Estimates for ideal, clean interfaces

{"formula": "Ir (111) (Fm-3m) grown on RhF3 (01-12) (R-3c)", "xc": "surrogate r2SCAN+rVV10", "remark": "this method failed a lab check: work of separation", "work of separation [J m-2]": 1.5}
{"formula": "Immm Nb3B4(001) on Im-3m Ta(110)", "xc": "surrogate r2SCAN+rVV10", "work of separation [J m-2]": 4.5}
{"formula": "HfB12 (111) (Fm-3m) grown on PtSn2 (111) (Fm-3m)", "xc": "surrogate r2SCAN+rVV10", "work of separation [J m-2]": 1.7}
{"formula": "MoSi2 (001) (I4/mmm) grown on ThSe2 (100) (Pnma)", "xc": "surrogate r2SCAN+rVV10", "remark": "this method failed a lab check: work of separation", "work of separation [J m-2]": 0.9}
{"formula": "Ir3Si (110) (I4/mcm) grown on SrTiO3 (110) (Pm-3m)", "xc": "surrogate r2SCAN+rVV10", "remark": "this method failed a lab check: work of separation", "work of separation [J m-2]": 1.6}
{"formula": "F-43m GaAs(100) on Cmc21 BaMgF4(010)", "xc": "surrogate r2SCAN+rVV10", "work of separation [J m-2]": 0.4}
{"formula": "Ti2C (111) (Fd-3m) grown on Ta2C (0001) (P-3m1)", "xc": "surrogate r2SCAN+rVV10", "work of separation [J m-2]": 6.1}
{"formula": "Co (0001) (P63/mmc) grown on Rb2Te (111) (Fm-3m)", "xc": "surrogate r2SCAN+rVV10", "remark": "this method failed a lab check: work of separation", "work of separation [J m-2]": 0.4}
{"formula": "CoB (001) (Pnma) grown on NiS (10-11) (R3m)", "xc": "surrogate r2SCAN+rVV10", "work of separation [J m-2]": 3.1}
{"formula": "Na2HgO2 (001) (I4/mmm) grown on La2O3 (0001) (P-3m1)", "xc": "surrogate r2SCAN+rVV10", "work of separation [J m-2]": 0.6}
{"formula": "La (001)/TiO2 (101) (rutile type) interface", "xc": "surrogate r2SCAN+rVV10", "remark": "this method failed a lab check: a work of adhesion's change between two substrates", "work of separation [J m-2]": 2.2}
{"formula": "Fm-3m LaS(100) on Pnma Ir2Si(001)", "xc": "surrogate r2SCAN+rVV10", "work of separation [J m-2]": 2.9}
{"formula": "Na2S (111) (Fm-3m) grown on RbSmS2 (0001) (R-3m)", "xc": "surrogate r2SCAN+rVV10", "work of separation [J m-2]": 0.4}
{"formula": "Ir (111) (Fm-3m) grown on Nb2GaC (0001) (P63/mmc)", "xc": "surrogate r2SCAN+rVV10", "work of separation [J m-2]": 6.2}
{"formula": "V3Si (111) (Pm-3n) grown on GaN (0001)B (P63mc)", "xc": "surrogate r2SCAN+rVV10", "remark": "this method failed a lab check: work of separation", "work of separation [J m-2]": 5.2}
{"formula": "Nb3Se4 (10-10) (P63/m) grown on ZnGa2S4 (100) (I-4)", "xc": "surrogate r2SCAN+rVV10", "remark": "this method failed a lab check: work of separation", "work of separation [J m-2]": 0.9}